formula, space group, functional, result
Ti3Nb3Bi4, Amm2, ML-r²SCAN, volume-normalised absorption cross-section of a small spherical particle in water over 700–1350 nm 4.2 μm²/μm³
Mg6At2H9I, "P21/c, #14", ML-r²SCAN, predicted hydrostatic deformation potential of the lowest direct gap (dE/d ln V) -1.1 eV
La6Co4SnAu2 intermetallic, "Cmm2, #35", ML-r²SCAN, volume-normalised absorption cross-section of a small spherical particle in water over 400–700 nm 16 μm²/μm³
barium gold germanide (Ba2Au3Ge5), "Cc, #9", ML-r²SCAN, volume-normalised absorption cross-section of a small spherical particle in water over 700–1350 nm 5.5 μm²/μm³